Estimates, from a fitted model

For each compound: ML-estimated band gap [eV]; ML-estimated formation enthalpy [eV/at.]
Ba3LaScS5.95O0.05: 2.65 -2.40
Zn0.55S0.8Ga0.45P0.2: 2.57 -0.91
MnBrCl: 5.05 -1.41
BiH2HgCl2: 2.75 -0.52
Al0.7Ga0.3C: 2.28 -0.06
CaMg1.03Zn0.97N2: 2.48 -0.79
Si0.98Ge0.02O2: 8.50 -3.12
Ru0.06Os0.94Sb2: 0.26 -0.07